ML-r2SCAN predicts that CaBi₂ZrO₆ (space group R3) has a largest longitudinal piezoelectric stress constant of 4.71 C m⁻².
ML-r2SCAN+U and HSE06 gives InVSbO6 (space group P42nm) a largest longitudinal piezoelectric stress constant of 0.34 C m⁻².
ML-r2SCAN+U and HSE06 gives CrSiMoO₆ (space group P-4) a largest longitudinal piezoelectric stress constant of 0.32 C m⁻².
ML-r2SCAN predicts that Mg₂Al₃Ga₄AuSe₁₃ (space group P2₁) has a largest longitudinal piezoelectric stress constant of 0.19 C m⁻².
ML-r2SCAN+rVV10 and r2SCAN predicts that GaGeAsSe (space group P3m1) has a largest longitudinal piezoelectric stress constant of 0.15 C m⁻².
ML-r2SCAN+rVV10 and r2SCAN predicts that BaAg2HfSe4 (space group I222) has a largest longitudinal piezoelectric stress constant of 0.19 C m⁻².
ML-r2SCAN+U and HSE06 gives Al₃V₄SiSbO₁₄ (space group P4₂nm) a largest longitudinal piezoelectric stress constant of 0.57 C m⁻².
ML-r2SCAN+rVV10 and r2SCAN gives SrGa₂N₂H₁₀ (space group C2) a largest longitudinal piezoelectric stress constant of 0.34 C m⁻².
ML-r2SCAN predicts that ZnIn₄Sb₄S (space group R3m) has a largest longitudinal piezoelectric stress constant of 0.16 C m⁻².
ML-r2SCAN predicts that Ba6Mg6V3Te2PO28 (space group C2) has a largest longitudinal piezoelectric stress constant of 0.56 C m⁻².
ML-r2SCAN+rVV10 and r2SCAN gives ZnB6N6 (space group P31m) a largest longitudinal piezoelectric stress constant of 0.68 C m⁻².
ML-r2SCAN predicts that ZnGa4As4O (space group R3m) has a largest longitudinal piezoelectric stress constant of 0.40 C m⁻².
ML-r2SCAN predicts that LiMgGaF₆ (space group P321) has a largest longitudinal piezoelectric stress constant of 0.04 C m⁻².
ML-r2SCAN+rVV10 and r2SCAN gives Cu2TeS (space group P3m1) a largest longitudinal piezoelectric stress constant of 0.36 C m⁻².
ML-r2SCAN gives Li₂SrGeO₄ (space group Pmn2₁) a largest longitudinal piezoelectric stress constant of 0.83 C m⁻².
ML-r2SCAN gives ordered Mg₀.₅Cd₀.₅SiP₂ (space group I-4) a largest longitudinal piezoelectric stress constant of 0.14 C m⁻².